# Predictions of a model fitted to DFT for real and hypothetical materials (not calculations)

We ran ML-r2SCAN on Nd2ScCo3Ge2B2 (Cmmm) and found that its rigidity modulus is 73 GPa.